Estimates for ideal, clean interfaces

Pm-3m VRh3(111) on Im-3m Nb(111) by estimated r²SCAN+rVV10 => separation work 4.39 J m-2